## MgAg₂SiSe₄ (space group Pc, No. 7)
ML-G0W0 with spin-orbit coupling results
predicted E_g: 2.62 eV

## TlVSe3 (space group C2221)
ML-HSE06 results
predicted E_g: 1.17 eV